Output of a DFT surrogate (not first-principles results):

Calculations on Al on Ti's site in K2TiO3 in Cmcm (in the growth that favours it most) with ML-r2SCAN with HSE06 band edges (remark: further charges may be stable) yield a formation energy (EF = Eg/2) of 0.5 eV.
With an ML model of the study of a defect (r2SCAN+rVV10, against HSE06's band edges), we obtain for a Ga dopant on a Zn site (Ga_Zn) in Cd3ZnTe4 in I-42m (remark: further charges may be stable) a defect formation energy at mid-gap under the most favorable growth conditions of 0.0 eV.